Rough figures, taken from calculations and perturbed at random

## TiO2 in I41/amd, S migration by the vacancy mechanism, anatase, on O's site, paired with a vacancy of O, charge +2
approximate r2SCAN results
diffusion barrier (in all three dimensions): 1.62 eV